compound & symmetry & system & method & remark & formation energy with Fermi level in mid gap [eV] \\
\hline
BaSi$_{2}$O$_{5}$ & C2/c & $\mathrm{F_{O}}$ defect, at the defect's most favorable μ limit & ML-r2SCAN with HSE06 band edges & further charges may be stable & 0.10 \\